Estimated by a model fitted to DFT

1. Co2AlSi2(01-11) (P-3m1)/LaTaO4(001) (P21/c): ML-predicted r²SCAN+rVV10 (remark: this method failed a lab check: work of separation) work of separation per unit area 0.89 J/m^2
2. HfB2(11-20) (P6/mmm)/TaNi3(010) (Pmmn): ML-predicted r²SCAN+rVV10 work of separation per unit area 5.17 J/m^2
3. ScNi2(111) (Fd-3m)/HfH2(112) (I4/mmm): ML-predicted r²SCAN+rVV10 work of separation per unit area 3.19 J/m^2
4. Ta5N6(10-10) (P63/mcm)/Ti2AlN(0001) (P63/mmc): ML-predicted r²SCAN+rVV10 work of separation per unit area 4.6 J/m^2
5. P63/mmc VP(10-10) on R-3m Y2C(0001): ML-predicted r²SCAN+rVV10 work of separation per unit area 2.69 J/m^2
6. Pm-3m TmTl(110) on I4/mcm CuAl2(110): ML-predicted r²SCAN+rVV10 work of separation per unit area 2.05 J/m^2
7. Fm-3m Cu(110) on Pm-3m SrMg(100): ML-predicted r²SCAN+rVV10 work of separation per unit area 2.35 J/m^2
8. NbIr(100) (P4/mmm)/Ti3AlC(100) (Pm-3m): ML-predicted r²SCAN+rVV10 work of separation per unit area 5.23 J/m^2
9. Cu3Au(111) (Pm-3m)/PtSn2(111) (Fm-3m): ML-predicted r²SCAN+rVV10 work of separation per unit area 1.76 J/m^2
10. Ni3N(10-11) (P6322)/PbTiO3(100) (Pm-3m): ML-predicted r²SCAN+rVV10 (remark: this method failed a lab check: work of separation) work of separation per unit area 2.34 J/m^2
11. P63/mmc AuSn(0001) on Pnma MgB4(100): ML-predicted r²SCAN+rVV10 (remark: this method failed a lab check: work of separation) work of separation per unit area 1.79 J/m^2
12. RuTe2(110) (Pa-3)/MgF2(110) (P42/mnm): ML-predicted r²SCAN+rVV10 work of separation per unit area 0.38 J/m^2
13. NbN(100) (Fm-3m)/RbI(100) (Fm-3m): ML-predicted r²SCAN+rVV10 (remark: this method failed a lab check: work of separation) work of separation per unit area 0.38 J/m^2
14. TaIr3(100) (Pm-3m)/TiSi2(111) (Fddd): ML-predicted r²SCAN+rVV10 work of separation per unit area 5.07 J/m^2
15. WP2(010) (Cmc21)/Y2C(10-14) (R-3m): ML-predicted r²SCAN+rVV10 work of separation per unit area 2.43 J/m^2
16. Cu2ZnSnS4(001) (I-4)/RuS2(100) (Pa-3): ML-predicted r²SCAN+rVV10 work of separation per unit area 1.21 J/m^2
17. WSi2(110) (I4/mmm)/CaIn2P2(0001) (P63/mmc): ML-predicted r²SCAN+rVV10 (remark: this method failed a lab check: work of separation) work of separation per unit area 2.16 J/m^2
18. LuS(100) (Fm-3m)/Co2AlSi2(01-11) (P-3m1): ML-predicted r²SCAN+rVV10 work of separation per unit area 1.95 J/m^2
19. LiI(111) (Fm-3m)/KSmS2(10-11) (R-3m): ML-predicted r²SCAN+rVV10 work of separation per unit area 0.53 J/m^2
20. RuSb2(110) (Pnnm)/ZrO2(100) (P42/nmc): ML-predicted r²SCAN+rVV10 work of separation per unit area 0.68 J/m^2
21. R-3m PdCoO2(01-15) on Pm-3m NdHg(111): ML-predicted r²SCAN+rVV10 work of separation per unit area 3.41 J/m^2
22. Cmc21 Si2N2O(100) on P-3m1 MgO2H2(0001): ML-predicted r²SCAN+rVV10 work of separation per unit area 0.91 J/m^2
23. MgCu2(100) (Fd-3m)/Cr2AlC(0001) (P63/mmc): ML-predicted r²SCAN+rVV10 work of separation per unit area 3.54 J/m^2
24. NdSb(100) (Fm-3m)/PbTe(110) (Fm-3m): ML-predicted r²SCAN+rVV10 (remark: this method failed a lab check: work of separation) work of separation per unit area 0.65 J/m^2